{"formula": "BaLiSc15As2Rh5", "sg": "#11", "xc": "ML-r²SCAN", "net magnetization [μB/atom]": 0.004}
{"formula": "SrPtZn", "sg": "#194", "xc": "ML-r²SCAN", "net magnetization [μB/atom]": 0.000}
{"formula": "RhSi10Ge4VO32", "sg": "Fmmm", "xc": "ML-r²SCAN", "net magnetization [μB/atom]": 0.001}
{"formula": "GeSb3S3Br5", "sg": "P1", "xc": "ML-r2SCAN+rVV10", "net magnetization [μB/atom]": 0.000}